Q: What does ML-HSE06 with spin-orbit coupling where it matters, averaged at 300 K, over all directions give for orthorhombic Er$_{2}$HfSeS$_{4}$ (Pnma)?
A: The ⟨m$_{h}$*⟩ (HSE06) is 0.60 m_0.

Task: estimate the ML-r2SCAN+rVV10 with HSE06 band edges result for a copper (111) coating on β-NaFeO2-structured magnesium silicon nitride (100).
Answer: Schottky barrier to the conduction band 3.30 eV

Q: What does ML-r2SCAN with HSE06 band edges give for the titanium vacancy (V$_{\mathrm{Ti}}$) in orthorhombic Zn$_{2}$ScTi$_{2}$TaO$_{10}$ (Pmmn) (in the growth limit that most favours this defect) (remark: further charges may be stable)?
A: The defect formation energy E^f for a mid-gap Fermi level is 4.40 eV.

Task: estimate the ML-r²SCAN result for cubic Y$_{3}$Ga (Pm$\bar{3}$n).
Answer: bulk modulus K 51.2 GPa

Q: What does an ML model of a learned potential give for a-Si$_{0.37}$Te$_{0.27}$Ge$_{0.18}$As$_{0.12}$Se$_{0.06}$?
A: The mass density (ρ) is 4.30 g/cm3.

Q: What does ML-r2SCAN+rVV10 give for a cubic silver (110)/cubic lanthanum monosulfide (100) stack (remark: this method failed a lab check)?
A: The interfacial work of separation is 1.42 J m-2.

Q: What does ML-r²SCAN give for a-Se$_{0.85}$Si$_{0.08}$Te$_{0.07}$ (remark: a learned potential made the glass)?
A: The static relative permittivity is 9.0.

Task: estimate the ML-r²SCAN result for orthorhombic Sr$_{2}$In$_{3}$Sn$_{3}$ (Pmmm).
Answer: E$_{form}$ -0.39 eV atom⁻¹

Q: What does ML-r2SCAN+rVV10 give for orthorhombic SrCd$_{2}$Cl$_{6}$ (Pbcn)?
A: The hole eff. mass is 4.8 m_0.

Task: estimate the ML-r²SCAN result for monoclinic Y$_{2}$ZrO$_{5}$ (C2/c).
Answer: CBM effective mass 1.18 m_0

Q: What does ML-r²SCAN give for the neutral sulfur vacancy (V$_{\mathrm{S}}$) in monoclinic ZrTi$_{4}$S (C2/c) (S-rich chemical potentials)?
A: The E$_{f}$ is 4.60 eV.

Task: estimate the ML-HSE result for trigonal LiMgIrH$_{6}$ (P3m1).
Answer: estimated band-gap energy 4.76 eV

Q: What does ML-r²SCAN give for Ta and B on each other's sites in hexagonal Ta$_{2}$B$_{2}$N (P$\bar{6}$m2) (charge: 0)?
A: The antisite pair formation energy (nearby sites) is 8.20 eV.

Q: What does ML-r2SCAN+rVV10 give for monolayer MoSi2N4 on PdBi2?
A: The unrelaxed separation energy per unit area is 0.31 J m-2.

Task: estimate the ML-r2SCAN+U result for ZnMn(CO3)2 (F-43m).
Answer: CBM effective mass 0.72 m_0

Q: What does ML-LDA give for monoclinic Mg$_{2}$InGe (P2$_{1}$/m)?
A: The bulk modulus K is 54 GPa.